Properties predicted by machine learning for materials that may not exist (not simulated directly)

At the ML-r²SCAN level, TaFe2Cu in I4/mmm shows a magnon energy bandwidth of 491 meV.
At the ML-HSE level, TiO(SeO4) in Pnma shows a predicted minimum direct energy gap of 4.0 eV.
At the ML-r2SCAN+rVV10 level, SiTe2As3 in I4/mmm shows an interband imaginary permittivity ε″ at 0.75 eV of 86.
According to ML-HSE, Ti3HfO8 in P-4m2 has a magnetic moment of 0.00 Bohr magnetons per atom.
According to ML-r²SCAN, HfScPt2Zn2 in P-3m1 (remark: probably metallic, and in good metals electrons carry most of the heat) has a minimum lattice thermal conductivity of 0.67 W/(m K).
At the ML-r2SCAN+rVV10 with HSE06 band edges level, Li on Cd's site in Cu2CdGeTe2S2 in C2 (remark: further charges may be stable) shows an acceptor level (0/-) below Ec of 1.0 eV.
According to ML-r²SCAN, La2AlSn7Pd2Pt6Au2 in P4mm has a cohesive energy Ec of 4.9 eV atom⁻¹.
According to ML-r2SCAN+U, Li2CaTa2O7 in Cmcm has a phonon free energy at 298 K of 41 meV atom⁻¹.
At the ML-r²SCAN level, Hf4ZnInC2 in P-6m2 shows a R(550 nm) of 42 %.
At the ML-r2SCAN+rVV10 level, amorphous Sn77W12In11 oxide (remark: a learned potential made the glass) shows a bond length averaged over all bonds of 2.05 Å.
At the ML-r²SCAN level, Pd15As2 in R-3 shows a position of the lowest plasmon resonance of 18 eV.
According to ML-r2SCAN shifted to the HSE06 gap, Ca5(PO4)3Cl in P63/m has an Abbe's number of 65.
According to ML-r²SCAN, Rb3Bi(VO4)2 in P-3m1 has a r2SCAN Eg w/o SOC of 3.6 eV.
At the ML-r²SCAN level, TmCu3P in Pm-3m shows an absorption cross section per particle volume (C_abs/V) for a small sphere immersed in water, 700 to 1350 nm of 7.3 μm²/μm³.
According to ML-HSE, a (401) slab of Cu2SnGeSeS3 in Cm (from the bulk band edges) has an electron affinity χ of 4.5 eV.
According to ML-r2SCAN+rVV10, CaNb2O4 in Fmmm has a cohesive energy Ec of 6.8 eV atom⁻¹.
According to ML-r²SCAN, Rb3Lu(O2)4 in I-42m has an average elastic wave velocity vm of 2.2 km/s.
According to ML-r²SCAN, LiH2As3O9 in I4/mcm has a minimum lattice thermal conductivity of 1.3 W/(m K).
According to ML-r²SCAN, Ti7Mn2Ga4Co2Rh2 in R-3m has a degree of transport spin polarisation of 0 %.
At the ML-r²SCAN level, Y2CoIr3Si4 in P-4m2 shows a second-order elastic constant C66 of 75 GPa.
According to ML-r²SCAN, MnRu7Si8 in R3 has a L* (CIELAB colour) of 73.
At the ML-r2SCAN shifted to the HSE06 gap level, MnPbF5 in P-1 shows a refractive-index anisotropy at 589 nm of 0.12.
According to ML-r²SCAN, YbCdSn in P-62m has a transverse elastic wave velocity vt of 1.9 km/s.
According to ML-r²SCAN, Cu2Mn2Th in P-3m1 has a ΔEf with SOC of -0.1 eV atom⁻¹.
According to ML-r²SCAN, Ca2Co3Se2B4 in Fmmm has a bulk modulus B of 110 GPa.
According to ML-r2SCAN+rVV10, Ba3Mg2CdTe6 in Pmm2 has a widest phononic band gap of 41 cm⁻¹.
According to ML-r²SCAN, Ca9Y9U2Ge8Ir5 in Pnma has a second-order elastic constant C11 of 109 GPa.
According to ML-r²SCAN, BaNi2GaAs in P4/nmm has a real relative permittivity (n² − k²) at 633 nm of -4.
According to ML-r2SCAN+rVV10, Rb2MnSe2 in Ibam has a second-order elastic constant C13 of 15 GPa.
At the ML-r²SCAN level, Ba2Zn4In3Mg in Pca21 shows an rms electron group velocity at EF of 6.0 ×10⁵ m/s.
At the ML-r2SCAN+U+rVV10 level, Be(NH3)2Cl2 in C2/m shows a phonon free energy at 50 K of 204 meV atom⁻¹.
According to ML-r²SCAN, Sr2Pd4PtSn3 in P-4m2 has a R(450 nm) of 45 %.